formula & symmetry & case & theory & E$_{vac}$ − E$_{VBM}$ [eV] \\
\hline
Li$_{3}$B$_{3}$O$_{7}$(1 1 0) slab & Pna2$_{1}$, no. 33 & from the bulk band edges & ML-HSE06 & 7.62 \\
CaC$_{2}$O$_{4}$(0 1 1) slab & P2$_{1}$/c, no. 14 & from the bulk band edges & ML-r²SCAN+U & 7.24 \\
NaAc3CdO6 & R-3c & (10-10) surface, from the bulk band edges & ML-HSE06 & 4.68 \\
HgAl2S4 & I-4 & (100) surface, from the bulk band edges & ML-HSE06 & 8.01 \\
BaAs$_{2}$O$_{6}$(0001) slab & P$\bar{3}$1m, no. 162 & from the bulk band edges & ML-HSE06 & 4.77 \\
AlVCrIO$_{4}$(0 0 1) slab & C2/m, no. 12 & from the bulk band edges & ML-HSE06 & 5.65 \\
LiAg2GaF6 & P21/c & (100) surface, from the bulk band edges & ML-HSE06 & 7.80 \\
RbAu(OH)$_{4}$(1 1 1) slab & Amm2, no. 38 & from the bulk band edges & ML-HSE06 & 6.51 \\
CaAlGeN$_{3}$(0 0 1) slab & P2$_{1}$, no. 4 & from the bulk band edges & ML-r2SCAN & 5.28 \\
Mg2InIrO6 & P21/c & (011) surface, from the bulk band edges & ML-HSE06 & 6.01 \\
K$_{7}$Ta$_{3}$Cr$_{6}$O$_{29}$(1 0 $\bar{1}$) slab & P1, no. 1 & from the bulk band edges & ML-HSE06 & 7.89 \\
BaMnSe(0 1 0) slab & P2$_{1}$/c, no. 14 & from the bulk band edges & ML-r2SCAN & 2.88 \\